Learned estimates of DFT results (not calculations).

Calculations on CaV<sub>2</sub>N<sub>3</sub> [Immm] with ML-r2SCAN (remark: probably metallic, and in good metals electrons carry most of the heat) yield a lower limit of lattice thermal conductivity of 2.04 W/(m·K).
Calculations on Ga<sub>5</sub>P<sub>3</sub>Te<sub>3</sub> [Pmm2] with ML-r2SCAN+rVV10 yield an elastic stiffness constant C<sub>12</sub> of 13 GPa.
Calculations on AuLi<sub>6</sub>BiO<sub>6</sub> [R-3m] with ML-r2SCAN yield an elastic stiffness constant C<sub>11</sub> of 162 GPa.
With ML-r2SCAN+rVV10 shifted to the HSE06 gap, we obtain for CuSb<sub>4</sub>H<sub>11</sub>C<sub>8</sub>N<sub>5</sub> [P4mm] a n(589 nm) of 2.31.